Properties predicted by machine learning for possibly hypothetical materials (not calculations)

CuZn(110) on MgCO3(10−14) (calcite structure) by ML-r²SCAN+rVV10 (remark: this method failed a lab check) → work of separation 0.40 J/m²
CoAl(110)–BaO-terminated BaZrO3(001) (cubic perovskite type) interface by ML-r²SCAN+rVV10 (remark: this method failed a lab check) → work of separation 0.85 J/m²
Al(111)–Pt-terminated PtCoO2(0001) (delafossite type) interface by ML-r²SCAN+rVV10 (remark: this method failed a lab check) → work of separation 5.53 J/m²
Li(110)–GeO2(100) (rutile structure) interface by ML-r²SCAN+rVV10 (remark: this method failed a lab check) → work of separation 2.75 J/m²
Pb(111)–HfGeO4(001) (scheelite type) interface by ML-r²SCAN+rVV10 (remark: this method failed a lab check) → work of separation 0.37 J/m²
Na(110)–Sr-terminated SrZrO3(101) (orthorhombic perovskite type) interface by ML-r²SCAN+rVV10 (remark: this method failed a lab check) → work of separation 0.54 J/m²
Au(001)–HfSi(111) (FeB type) interface by ML-r²SCAN+rVV10 (remark: this method failed a lab check) → work of separation 2.86 J/m²
Rh(001)–B-terminated AlB2(10−14) (aluminium diboride type) interface by ML-r²SCAN+rVV10 (remark: this method failed a lab check) → work of separation 4.65 J/m²
Pd(001)–HfO2(−111) (baddeleyite structure) interface by ML-r²SCAN+rVV10 (remark: this method failed a lab check) → work of separation 1.37 J/m²
TiN(001) on SrO-ended SrTiO3(001) (cubic perovskite structure) by ML-r²SCAN+rVV10 (remark: this method failed a lab check) → work of separation 0.78 J/m²
Cr(110) on Zr-ended Zr2SnC(0001) (211 MAX structure) by ML-r²SCAN+rVV10 (remark: this method failed a lab check) → work of separation 4.09 J/m²
CuZn(110)–NaCl(110) (rock salt type) interface by ML-r²SCAN+rVV10 (remark: this method failed a lab check) → work of separation 0.42 J/m²
Pd(111)–MoO2(010) (tugarinovite type) interface by ML-r²SCAN+rVV10 (remark: this method failed a lab check) → work of separation 1.25 J/m²
Co(0001)–LaInO3(010) (orthorhombic perovskite type) interface by ML-r²SCAN+rVV10 (remark: this method failed a lab check) → work of separation 2.35 J/m²
Rh(001) on VN(001) (rock salt structure) by ML-r²SCAN+rVV10 (remark: this method failed a lab check) → work of separation 3.03 J/m²
AgMg(110) on GaN(11−20) (wurtzite structure) by ML-r²SCAN+rVV10 (remark: this method failed a lab check) → work of separation 1.57 J/m²